Estimates for ideal, clean interfaces

Q: What does ML-r2SCAN+rVV10 give for P4/mmm FePd(101) on Pmmn Cu3Sn(001)?
A: The work of separation is 2.5 J/m².

Q: What does ML-r2SCAN+rVV10 give for hexagonal FeSn(10-10) covered by cubic PdCu3(111)?
A: The work of separation is 2.6 J/m².

Task: estimate the ML-r2SCAN+rVV10 result for Pm-3n V3Si(110) on I4/mcm Nb5Ge3(211).
Answer: work of separation 4.4 J/m²

Task: estimate the ML-r2SCAN+rVV10 result for kesterite Cu2ZnSnS4(001) covered by WC-type ZrTe(10-10) (remark: this method failed a lab check: work of separation).
Answer: work of separation 0.6 J/m²